# Properties predicted by machine learning

| Crystal | Symmetry | Case | Method | Remark | Result |
|---|---|---|---|---|---|
| Ta5Be2As | I4/mcm | (100) surface | ML-r²SCAN | - | work function Φ 4.1 eV |
| C17H16Mo2 | P42/nmc | - | ML-r2SCAN+rVV10 | - | average electron effective mass 6 m_0 |
| GaAs0.625P0.375/In0.1875Ga0.8125As0.3125P0.6875 interface, (001) orientation, at the in-plane lattice constant of GaAs | - | - | ML-HSE06 + spin-orbit coupling | this method failed a lab check | conduction-band edge of the second layer above that of the first layer 0.0 eV |
| CuGa2 on 4H-SiC(000-1) | - | - | ML-r²SCAN | - | specific interface energy γ_i 1.4 J/m2 |
| tetragonal Hf2PdSb3 | P-4m2 | (113)-oriented surface | ML-GGA-PBEsol | - | γ_surf 1.1 J/m2 |
| melt-quenched amorphous Ge0.69Hf0.25Y0.06O0.554N0.944 | - | - | ML-r²SCAN | a learned potential made the glass | DC dielectric constant 15 |
| triclinic C16H6AuCuF10N2 | P1 | Vac_Au⁰ defect, Au-rich limit | ML-r2SCAN+rVV10 | - | formation energy 1.9 eV |
| amorphous Si58Ca34Zr8 oxide | - | - | ML-r2SCAN+rVV10 | a learned potential made the glass | elastic modulus (E) 72 GPa |
| Fe2BiSbH12 | P21/c | - | ML-r2SCAN+U | - | valence-band hole effective mass 8 m_0 |
| melt-quenched amorphous TaO1.383N0.745 | - | - | ML-r2SCAN+rVV10 | a learned potential made the glass | formation energy per atom -2.4 eV atom⁻¹ |
| Ag (111) on RuSi (110) | - | - | ML-r2SCAN+rVV10 | this method failed a lab check | ideal work of separation (W_sep) 2.3 J/m2 |
| Rb2K3IrO6 | C2/m | (110) surface, from the bulk band edges | ML-HSE | - | valence band maximum below the vacuum level 3.8 eV |
| melt-quenched amorphous P11Zr10Se79 | - | - | ML-r2SCAN+rVV10 | a learned potential made the glass | formation energy per atom -0.2 eV atom⁻¹ |
| HfZr5Pd6 | C2/m | (112) surface | ML-r²SCAN | - | γ_surf 1.6 J/m2 |
| monoclinic BeCoCu5H6Pt5 | C2/m | - | ML-r²SCAN | - | modulus of elasticity in shear 55 GPa |
| a-Si0.9Sm0.1O1.95/GaN gate stack | - | - | ML-r2SCAN with hybrid band edges | a learned potential made the glass; this method failed a lab check; 4f levels left out | conduction-band edge of the insulator above that of the semiconductor 3.8 eV |
| RuAl (110) on Y2SiO5 (001) | - | - | ML-r2SCAN+rVV10 with HSE06 band edges | - | electron injection barrier 3.2 eV |
| monoclinic HgNi2O4 | P2/c | T/K = 300 | ML-r2SCAN+U | - | isotopically pure κ_ph 8 W m⁻¹ K⁻¹ |
| Si/In0.3125Ga0.6875As0.625P0.375 interface, (110) orientation, at the in-plane lattice constant of GaAs | - | - | ML-HSE06 + spin-orbit coupling | this method failed a lab check | valence-band edge of the first layer above that of the second layer 0.0 eV |
| monoclinic O5Sb4Te | P2/m | - | ML-HSE | - | predicted electronic band gap 1.0 eV |
| monoclinic As3Cd2PSn2 | C2 | T/K = 300 | ML-r²SCAN | - | isotopically pure κ_ph 9 W m⁻¹ K⁻¹ |
| tetragonal AgInSe2 (110) grown on β-BiF3 (100) | - | - | ML-r2SCAN+rVV10 with HSE06 band edges | - | valence-band edge of the film above that of the substrate 3.5 eV |
| amorphous Al36Y34Hf21Ta9 oxide | - | - | ML-r2SCAN with HSE06's shift | a learned potential made the glass; this method failed a lab check | predicted optical gap E_opt from Tauc extrapolation 5.3 eV |
| cubic HfO6Sn2 | Fm-3m | (111)-oriented surface | ML-r2SCAN+rVV10 | - | valence band maximum below the vacuum level 7.6 eV |